Surrogate-model predictions

[surrogate r²SCAN+rVV10] Mo₃Ge(100) [Pm3̄n]/tantalum digermanide (101̄1) [P6₂22] interface: interfacial work of separation = 3.77 J m-2
[surrogate r²SCAN+rVV10] Fm-3m Fe3Si(110) on Pm-3m YPd3(111): interfacial work of separation = 3.12 J m-2
[surrogate r²SCAN+rVV10] VIr₃(110) [Pm3̄m]/aluminum antimonide (110) [F4̄3m] interface (remark: this method failed a lab check: work of separation): interfacial work of separation = 3.2 J m-2
[surrogate r²SCAN+rVV10] ditantalum boride (101) [I4/mcm]/iridium(111) [Fm3̄m] interface: interfacial work of separation = 5.53 J m-2